# Properties predicted by machine learning for materials that may not exist (not calculations)

Calculations on the interface of In0.3125Ga0.6875As0.75Sb0.25 with In0.25Al0.75As0.625P0.375 on InP(001) with ML-HSE06 + spin-orbit coupling (remark: this method failed a lab check) yield a hole barrier from the first layer into the second layer of 0.67 eV.

With ML-r²SCAN+U, we obtain for Ba3YbFeTi3O12 in R3m a shear modulus of 84 GPa.